Approximate values from a learned model for real and hypothetical materials (not calculations):

Compound, Space group, System, Theory, Specific surface energy [J/m²]
FeRh3O8, Immm, (031) surface, ML-r2SCAN meta-GGA, 1.38